Approximate values: calculated results with some random noise added.

The value we adopt for the approximate r2SCAN+rVV10 with HSE06 band edges VBO (Sr2TiO4 relative to PtP2) of a Sr2TiO4(001)/PtP2(100) heterostructure is -3.12 eV.
Here the E_b for E_F = E_v + E_g/2 (energy cost of separating the pair) for the La-H pair (La(Hf)–H(i)) in polar orthorhombic hafnium(IV) oxide (Pca21) is given by approximate HSE as about 0.3 eV.
The approximate r²SCAN data give the E_rel (Ge site, Si0.5Ge0.5 interior, main interface site = 0) for P substituting for Ge or Si at the Si0.5Ge0.5/Si(001) heterointerface (1.69×10¹⁴/cm²) (remark: the alloy is an ordered stand-in) as 0.11 eV.
The predicted change in electron Schottky barrier height for silicon contacted by amorphous Ti0.50Si0.50 (wide sample 3) with Al in place of Si at site 3 of plane 5 (4 neighboring Si atoms), using approximate r2SCAN (VASP, relaxed), is 0.27 eV.
Modelling a Si(110)/Sr3BiN(110) heterostructure with approximate r2SCAN+rVV10 with HSE06 band edges, one finds that the CBO (Si relative to Sr3BiN) is 0.17 eV.
When the Nb-Sr pair (Nb(Zr)–Sr(Zr)) in monoclinic zirconium(IV) oxide (remark: the host may rearrange around Sr_Zr(0)) is treated with approximate HSE, the E_b for neutral defects (energy cost of separating the pair) is about 2.9 eV.
For a system consisting of the Si-vacancy pair (Si(Al)–v(O)) in corundum (aluminum(III) oxide) (remark: Si_Al–v_O can rearrange into a lower defect), the approximate PBE0 (-2/-1) level relative to the valence band maximum is 7.7 eV.
The approximate r2SCAN (VASP, relaxed, k points: 4, spin orbit: False) value of the change in electron Schottky barrier height for Sb for Si in plane 1 (site 1, with 1 Ni and 3 Si as neighbours) at a contact of amorphous Ni0.50Si0.50 on Si, sample 4 is -0.15 eV.
Result for the In-N pair (In(Ga)–N(O)) in beta-gallium sesquioxide (C2/m), approximate HSE level, E_b for n-type limit, E_F = E_c (energy cost of separating the pair): 0.06 eV.
At the approximate HSE06 + SOC level, the VBO (InSb relative to In0.875Ga0.125Sb) for the InSb/In0.875Ga0.125Sb heterojunction, pseudomorphic on In0.875Ga0.125Sb(001) is about 0.2 eV.
The approximate r²SCAN data give the formation energy of a vacancy for v(Rh)-mediated Ga(Rh) diffusion in Rh (elemental rhodium) (Fm-3m, fcc) as 2.00 eV.
For reference, the approximate r2SCAN (VASP, unrelaxed, k points: 2) dopant segregation energy referenced to the bulk for the As-on-Si substitution with 1 Ti, 2 Ge and 2 Si neighbours at the a-Ti0.62(Si,Ge)0.38-on-Si0.5Ge0.5 contact (layer 2, site 3, sample 2) is about -0.6 eV.
For the C-Sc pair (C(O)–Sc(Zr)) in monoclinic zirconium(IV) oxide (remark: C_O–Sc_Zr(+3) has rearranged away from the named sites), we find the approximate HSE (+3/+5) level's depth below the conduction band minimum to be about 2.91 eV.
